Machine-learning estimates, not calculations

Task: estimate the ML-HSE06 result for Al on Hf's site next to Mo on Hf's site in polar orthorhombic HfO2.
Answer: complex binding energy, Al_Hf(-1) + Mo_Hf(-2) → Al_Hf–Mo_Hf(-3) -0.11 eV